# Estimates from a network trained on simulations for known or invented materials (not calculations)

We ran ML-r2SCAN+rVV10 on TlAlF<sub>4</sub>(001) with a Cr(100) overlayer and found that its interface dipole is 0.8 eV.
When Fm-3m Pd(111) on C2/c LuNbO4(010) is calculated with ML-r2SCAN+rVV10, the interface dipole is 0.6 eV.
We ran ML-r2SCAN+rVV10 on CaS(100) with an YB<sub>12</sub>(110) overlayer and found that its interface dipole is 2.0 eV.
We ran ML-r2SCAN+rVV10 on SrCO<sub>3</sub>(100) with a K<sub>2</sub>SiF<sub>6</sub>(110) overlayer and found that its interface dipole is -0.2 eV.
We ran ML-r2SCAN+rVV10 on Sr<sub>3</sub>V<sub>2</sub>O<sub>8</sub>(0001) with a ZrW<sub>2</sub>(111) overlayer and found that its interface dipole is 3.5 eV.
We ran ML-r2SCAN+rVV10 on ZrSe<sub>3</sub>(001) with a Li<sub>2</sub>O(111) overlayer and found that its interface dipole is -0.9 eV.
We ran ML-r2SCAN+rVV10 on TeO<sub>3</sub>(11-20) with a ZrIr<sub>3</sub>(100) overlayer, lattice match 2 and found that its interface dipole is -3.1 eV.
We ran ML-r2SCAN+rVV10 on P42/mnm MoO2(101) on I-42m Zr3GeO8(101) and found that its interface dipole is 0.2 eV.
When tetragonal PbTiO<sub>3</sub>(100) with a NaCl(100) overlayer is calculated with ML-r2SCAN+rVV10, the interface dipole is 0.2 eV.
We ran ML-r2SCAN+rVV10 on Ge(110) with a Ca<sub>3</sub>AsN(001) overlayer, lattice match 2 and found that its interface dipole is -3.0 eV.
When Ba<sub>2</sub>SnO<sub>4</sub>(001) with a SrF<sub>2</sub>(110) overlayer is calculated with ML-r2SCAN+rVV10, the interface dipole is 0.1 eV.
When SrNb<sub>2</sub>O<sub>6</sub>(010) with a CaTiO<sub>3</sub>(100) overlayer, lattice match 2 is calculated with ML-r2SCAN+rVV10, the interface dipole is -0.1 eV.